La0.6Y0.4P2; ML-estimated band gap; 1.50 eV
In4Si3; ML-estimated C13; 35.6 gigapascals
RbHoH2Se2O9; ML-estimated atomic volume Ω; 14.34 Å³
ZnIn2O4; ML-estimated bulk modulus; 165 GPa
GaClO4; ML-estimated refractive index; 1.6
orthorhombic K2CdCl4 (Pnma, #62); ML-estimated atomic volume Ω; 30.7 Å³
SrHf0.54Sn0.46O3; ML-estimated static relative permittivity; 20.5
Li3N0.3As0.7; ML-estimated Debye temperature Θ_D; 593 K
CaMg2S4; ML-estimated bulk modulus; 49.0 GPa
Mg2Mn2Al; ML-estimated polycrystalline shear modulus; 51 GPa
Na2Zn6S7; ML-estimated band gap; 2.53 eV
TbB2Pt2C; ML-estimated Debye temperature Θ_D; 350 K
tetragonal Ti0.4Ge0.6O2 [P4_2/mnm, #136]; ML-estimated band gap; 3.07 eV
Cs3ZrAu3; ML-estimated elastic stiffness constant C12; 18.2 gigapascals
Gd5Yb24; ML-estimated melting temperature; 1100 K
ZrFe1.7Co0.3; ML-estimated Debye temperature Θ_D; 421 K